Surrogate-model predictions for known or invented materials (not first-principles results):

BaSnO3/KTaO3 on Ba0.5Pb0.5Sn0.5Ti0.5O3(001) by an ML model of a dielectric-dependent hybrid with spin–orbit coupling (remark: this method failed a lab check) -> valence band offset of the first layer with respect to the second layer -0.4 eV
P63/mmc Ti(0001) on P63mc CdS(0001)A by ML-r2SCAN+rVV10 (remark: this method failed a lab check) -> work of separation 2.9 J/m²
amorphous SiO$_{2}$/HfO$_{2}$ with a mixed-oxide dipole layer (50% Nd, 50% Sc) by ML-r2SCAN (remark: a learned potential made the glass; this method failed a lab check; the HfO2 is largely crystalline) -> shift in threshold voltage -0.38 V
K$_{2}$ThSeS$_{2}$ (C2/m, No. 12) by ML-r2SCAN+rVV10 -> effective hole mass 2.5 m_0